{"compound": "orthorhombic ScMgZr2Tc8", "space_group": "Immm, #71", "method": "ML-r²SCAN", "mean atomic volume [Å3/atom]": 17}
{"compound": "Sr2Zn2GeSi", "space_group": "P-6m2", "method": "ML-r²SCAN", "⟨ε2^inter⟩ (800–2500 nm)": 9}
{"compound": "monoclinic CsAs", "space_group": "P21/c, #14", "system": "for T = 300 K", "method": "ML-r²SCAN", "κ-weighted median phonon speed [km s⁻¹]": 1.16}
{"compound": "Co4Ru3Ga5", "space_group": "P4/mmm", "method": "ML-r²SCAN", "interband imaginary permittivity ε″ at 0.5 eV": 61}
{"compound": "tetragonal Na4SnO4", "space_group": "P-421c, #114", "method": "ML-r²SCAN", "square of the largest thickness-shear coupling factor k [%]": 3}
{"compound": "monoclinic HfZr2Mo4W2O18", "space_group": "C2/m, #12", "method": "ML-r²SCAN+U and HSE06", "elastic tensor component C11 [GPa]": 366}
{"compound": "Rb2GaAlSn4", "space_group": "P21", "system": "(201) surface", "method": "ML-r²SCAN", "mean in-plane tensile surface stress [N/m]": 0.4}
{"compound": "monoclinic ordered Mg0.5Cd0.5Te0.25S0.75", "space_group": "C2, #5", "method": "ML-r²SCAN and r²SCAN+rVV10", "ωLO,max [cm-1]": 377}
{"compound": "tetragonal YbNi9Zn2", "space_group": "P4/mbm, #127", "method": "ML-r²SCAN", "DOS spin polarization at EF [%]": -69}
{"compound": "tetragonal BaAu8CdGa8", "space_group": "P4/m, #83", "method": "ML-r²SCAN", "tensile modulus [GPa]": 54}
{"compound": "NaCl(100)/Si(110) heterojunction, coincidence cell 4", "method": "ML-r²SCAN+rVV10 with HSE06 band edges", "conduction-band edge of the film above that of the substrate [eV]": 2.1}
{"compound": "Ge/AlAs0.375P0.625 on GaAs(001)", "method": "ML-HSE06 + SOC", "predicted band gap Eg of the first layer [eV]": 0.7}